Estimates, from a fitted model

Columns: ML-estimated Young's modulus E [GPa]; ML-estimated formation energy [eV/atom]; ML-estimated volume per atom [Å^3]
Ti₀.₀₃Ta₀.₉₇C = 511, -0.74, 10.97
Ni₅Zn₈ = 148, -0.25, 12.70
Ni₄Sc₁₁ = 62, -0.32, 20.3
MoAg₂S₄ = 26.0, -0.35, 23.7
LiSi₂₀Ti₂ = 160, -0.13, 17.23
Ti₀.₉Ta₀.₁C = 471, -0.97, 10.54
Ti0.97Nb0.03C = 463, -0.97, 10.60
SmSbO₄ = 170, -2.66, 13.16
Fe₂.₆Ge₁.₄N₀.₈₆ = 175, -0.15, 11.56
Cr₀.₀₆Ni₀.₉₄ = 225, 0.02, 10.96
EuH₆O₆N₄ = 30.8, -0.80, 10.23
TeNi4Sb12 = 110, -0.18, 23.0
FeGa₆ = 139, -0.14, 17.04
Ti5Ga1.11Ge1.89 = 194, -0.61, 16.33
Ti₀.₄₃Nb₀.₅₇C = 512, -0.87, 10.71
In₂La = 84, -0.58, 28.3